Estimates for ideal, clean interfaces

ML-estimated r²SCAN+rVV10 gives GaSb(100) [F-43m] covered by ZnAl2Te4(100) [I-4] a work of separation of 0.94 J m-2.
ML-estimated r²SCAN+rVV10 gives Pm-3m PrHg(111) on Fm-3m K2Se(111) (remark: this method failed a lab check: work of separation) a work of separation of 0.84 J m-2.
ML-estimated r²SCAN+rVV10 predicts that MnGa(001) [P4/mmm] covered by NbRu(101) [P4/mmm] has a work of separation of 4.17 J m-2.
ML-estimated r²SCAN+rVV10 gives Co(0001) [P63/mmc] covered by Mo(111) [Im-3m] a work of separation of 4.14 J m-2.
ML-estimated r²SCAN+rVV10 gives LiI(110) [Fm-3m] covered by BaNb4O6(001) [P4/mmm] (remark: this method failed a lab check: work of separation) a work of separation of 0.41 J m-2.
ML-estimated r²SCAN+rVV10 gives P63mc ZnO(11-20) on P42/mbc SeO2(100) a work of separation of 0.46 J m-2.
ML-estimated r²SCAN+rVV10 predicts that Fm-3m ScAs(100) on Pnma GeS(001) (remark: this method failed a lab check: work of separation) has a work of separation of 0.45 J m-2.
ML-estimated r²SCAN+rVV10 gives LaMg2(100) [Fd-3m] covered by InTe(100) [Fm-3m] a work of separation of 2.12 J m-2.
ML-estimated r²SCAN+rVV10 predicts that P63/mmc Ru(10-10) on P-1 HfZrO4(001) [baddeleyite (001)] (remark: this method failed a lab check: work of separation) has a work of separation of 1.88 J m-2.
ML-estimated r²SCAN+rVV10 gives SrTe(100) [Fm-3m] covered by Bi4Ge3O12(100) [I-43d] a work of separation of 0.89 J m-2.
ML-estimated r²SCAN+rVV10 predicts that TiIr3(110) [Pm-3m] covered by Ta2GaC(0001) [P63/mmc] has a work of separation of 6.41 J m-2.
ML-estimated r²SCAN+rVV10 gives V6Si5(010) [Ibam] covered by Au(110) [Fm-3m] a work of separation of 3.47 J m-2.